Rough figures, taken from calculations and perturbed at random

* polar orthorhombic HfO2, missing O atom: approximate HSE06 (+2/+1) level measured from the valence band maximum 3.59 eV